Surrogate-model predictions

crystal  theory  remark  work of separation [J/m²]
BiVO4(110) [C2/c] covered by Ti2GaC(0001) [P63/mmc]  ML-predicted r²SCAN+rVV10  this method failed a lab check: work of separation  3.76